Surrogate-model predictions

{"compound": "tetragonal PtS(112)/tetragonal Ba2ZnN2(101) stack", "method": "estimated r²SCAN+rVV10", "work per unit area to separate the interface into two free surfaces [J/m^2]": 1.22}